Machine-learning estimates, not calculations

AgYTe₂(100) on top of CaCrO₄(101) was studied in estimated r2SCAN+rVV10, where its work of separation W_sep equals 0.54 J/m^2.
Within estimated r2SCAN+rVV10, P-3m1 Pr2O3(0001) on R-3m YOF(0001) is found to have a work of separation W_sep of 1.43 J/m^2.